Formula	Space group	Method	Energy separation of the spin-split valence bands [meV]
BaSrMgF6	P-31c	ML-r2SCAN with spin–orbit coupling	0.00
ThBePN	R-3m	ML-r2SCAN with spin–orbit coupling	0.00
calcium pyroselenite (CaSe2O5)	#15	ML-r2SCAN with spin–orbit coupling	0.00
Ba2NI	#166	ML-r2SCAN with spin–orbit coupling	0.00
barium copper tin sulfide (BaCu2SnS4)	#23	ML-r2SCAN with spin–orbit coupling	0.01
C12H11NO3S2	#4	ML-r2SCAN with spin–orbit coupling	0.01
Na2ScInSe4	#82	ML-r2SCAN with spin–orbit coupling	7.99
CaLaCuSe3	#121	ML-r2SCAN with spin–orbit coupling	0.05
CaAgNbO4	#63	ML-r2SCAN with spin–orbit coupling	0.00
Ag2AlSbS4	#82	ML-r2SCAN with spin–orbit coupling	27.05
RbIn6HSe2S8	#2	ML-r2SCAN with spin–orbit coupling	0.00
LiCaFeCl2F4	#19	ML-r2SCAN with spin–orbit coupling	0.03
Y3MgAg2I9Cl8	#97	ML-r2SCAN with spin–orbit coupling	0.18
RbNa5TlInCl10	#148	ML-r2SCAN with spin–orbit coupling	0.00
Li3AcO3	#2	ML-r2SCAN with spin–orbit coupling	0.00
Cd4Se3S	Pmn21	ML-r2SCAN with spin–orbit coupling	0.02
La4Hf3O12	#2	ML-r2SCAN with spin–orbit coupling	0.00
Se7H7NO6Zn	#15	ML-r2SCAN with spin–orbit coupling	0.00
TiTh3O8	#88	ML-r2SCAN with spin–orbit coupling	0.00
KRb2CuBr4	#63	ML-r2SCAN with spin–orbit coupling	0.00
GeAs2Se5	P2	ML-r2SCAN with spin–orbit coupling	25.06
calcium nitride chloride (Ca2NCl)	#10	ML-r2SCAN with spin–orbit coupling	0.00
KCaAsCl6	#149	ML-r2SCAN with spin–orbit coupling	6.55
Ba2Sr4Hf3Ag6Se15	#4	ML-r2SCAN with spin–orbit coupling	0.06
SrPtAs2O8	#164	ML-r2SCAN with spin–orbit coupling	0.00
C14H10Br2N2	#14	ML-r2SCAN with spin–orbit coupling	0.00
Ba5Ga3F19	#87	ML-r2SCAN with spin–orbit coupling	0.00
Fr2PCl7	#225	ML-r2SCAN with spin–orbit coupling	0.00
Ag3Sn2Ge3As6	#217	ML-r2SCAN with spin–orbit coupling	1.45
MgSbH	#5	ML-r2SCAN with spin–orbit coupling	6.45
Ca7Zr8Ga16HgO48	#13	ML-r2SCAN with spin–orbit coupling	0.00
Ba8AgAs5	#82	ML-r2SCAN with spin–orbit coupling	31.60